Within ML-r²SCAN, amorphous Co69B23Sc8 (remark: a learned potential made the glass; the modulus is about 15% above a fully relaxed glass's) is found to have a modulus of elasticity of 170 GPa.
Within ML-r²SCAN, amorphous Co85Sr15 (remark: a learned potential made the glass; the modulus is about 15% above a fully relaxed glass's) is found to have a modulus of elasticity of 78 GPa.
Within ML-r²SCAN+rVV10, amorphous As₆₁Sb₁₅Te₁₇Se₇ (remark: a learned potential made the glass) is found to have a modulus of elasticity of 26 GPa.
amorphous 63.9SnO₂·20.4Al₂O₃·15.6In₂O₃ was studied in ML-r²SCAN+rVV10 (remark: a learned potential made the glass), where its modulus of elasticity equals 133 GPa.
Within ML-r²SCAN+rVV10, amorphous Si₂₇B₁₈C₃₀N₂₅ (at.%, ρ = 2.239 g/cm³) (remark: a learned potential made the glass) is found to have a modulus of elasticity of 175 GPa.
amorphous Mo60Ba40 oxide was studied in ML-r²SCAN+rVV10 (remark: a learned potential made the glass), where its modulus of elasticity equals 37 GPa.
Within ML-r²SCAN+rVV10, amorphous Mg₀.₃₈Al₀.₃₃Y₀.₂₉O₀.₉₀₅N₀.₂₇ (remark: a learned potential made the glass) is found to have a modulus of elasticity of 126 GPa.
amorphous Al78Zr14Si8 oxynitride with 34% N was studied in ML-r²SCAN+rVV10 (remark: a learned potential made the glass), where its modulus of elasticity equals 173 GPa.